Surrogate-model predictions

Crystal; Symmetry; System; Method; Result
argutite (GeO2); -; F at an O site next to a N interstitial; ML-estimated HSE06; binding energy, neutral complex from neutral partners 2.22 eV
Si2N2O; Cmc21; Sc at a site normally held by Si immediately neighbouring one Ca atom in place of a host Si atom; ML-HSE06; fixed-charge binding energy (q = -3) -1.26 eV
monoclinic HfO2; -; 1NN complex of an extra O atom between lattice sites with a single Al atom replacing Hf; estimated HSE06; charge-conserving binding energy for Al_Hf(-1) + O_i(-2) → Al_Hf–O_i(-3) 0.03 eV
InGaZnO4; P2/m; B_In substitution next to substitutional N on the O sublattice, an ordered alloy; surrogate HSE06; fixed-charge binding energy for B_In(0) + N_O(+3) → B_In–N_O(+3) 2.08 eV
beta-Ga2O3; C2/m; nearest-neighbor pair of Mo substituting for Ga and F on the O site; ML-HSE06; pair binding energy for a Fermi level at the conduction band's bottom 0.07 eV
zinc-blende GaAs; F-43m; Li at a Ga site paired with a K_i interstitial; ML-HSE06; binding energy, neutral complex from neutral partners 1.92 eV
rutile SnO2; -; Ga occupying one Sn site in the first coordination shell of Se substituting for O; ML-predicted HSE06; binding energy evaluated at the valence band's top 2.68 eV
c-Si; -; Ag on Si's site next to Al on Si's site; ML-predicted HSE06; binding energy for Ag_Si(+1) + Al_Si(-1) + h⁺ → Ag_Si–Al_Si(+1) 1.32 eV